Machine-learning estimates, not calculations

Within ML-predicted r²SCAN+rVV10, P6/mmm YCu5(0001) on F-43m CdSe(110) (remark: this method failed a lab check: work of separation) is found to have a work of separation of 1.54 J m-2.
Within ML-predicted r²SCAN+rVV10, P6/mmm NdGa2(0001) on Pnma Cd2GeAs4(100) (remark: this method failed a lab check: work of separation) is found to have a work of separation of 2.14 J m-2.
P42/mnm CoGa3(001) on P21/c Co2Al9(001) was studied in ML-predicted r²SCAN+rVV10, where its work of separation equals 3.28 J m-2.
hexagonal Cr2AlC(0001) grown on cubic LaSb(100) was studied in ML-predicted r²SCAN+rVV10, where its work of separation equals 2.49 J m-2.
Within ML-predicted r²SCAN+rVV10, orthorhombic BaAg2(011) grown on hexagonal PdTe(10-10) is found to have a work of separation of 1.47 J m-2.
Within ML-predicted r²SCAN+rVV10, rhombohedral KDyS2(10-14) grown on rhombohedral RbLaSe2(0001) is found to have a work of separation of 0.3 J m-2.
D022 NbGa3(112) grown on cubic ZrC(100) was studied in ML-predicted r²SCAN+rVV10, where its work of separation equals 2.21 J m-2.
Within ML-predicted r²SCAN+rVV10, TiSi2(010) (Cmcm) grown on tetragonal Nb5Se4(110) is found to have a work of separation of 2.32 J m-2.
Within ML-predicted r²SCAN+rVV10, hexagonal TaS2(0001) grown on C40 NbGe2(0001) is found to have a work of separation of 1.36 J m-2.
AlB2-type YSi2(10-11) grown on rhombohedral RbTbSe2(0001) was studied in ML-predicted r²SCAN+rVV10 (remark: this method failed a lab check: work of separation), where its work of separation equals 0.32 J m-2.
fcc Rh(110) grown on orthorhombic RuB2(110) was studied in ML-predicted r²SCAN+rVV10, where its work of separation equals 4.32 J m-2.
Within ML-predicted r²SCAN+rVV10, a Sc(0001) coating on molybdenum disilicide-structured MoSi2(101) (remark: this method has passed no lab check, and failed one on pairs that react) is found to have a work of separation of 3.99 J m-2.
I4/mmm In(110) on R-3c LaAlO3(01-12) was studied in ML-predicted r²SCAN+rVV10 (remark: this method failed a lab check: work of separation), where its work of separation equals 1.2 J m-2.
fcc Rh(110) grown on hexagonal YCu5(11-21) was studied in ML-predicted r²SCAN+rVV10, where its work of separation equals 3.98 J m-2.
Within ML-predicted r²SCAN+rVV10, orthorhombic BaI2(101) grown on trigonal CaSb2O6(10-11) is found to have a work of separation of 0.67 J m-2.
Within ML-predicted r²SCAN+rVV10, bcc W(100) grown on orthorhombic Nb2B3(111) is found to have a work of separation of 5.16 J m-2.